Surrogate-model predictions

wurtzite GaN, Si substituting for Ga beside Cu replacing a Ga atom | surrogate HSE06 | binding energy of the complex formed via Cu_Ga(-2) + Si_Ga(+1) → Cu_Ga–Si_Ga(-1) 1.02 eV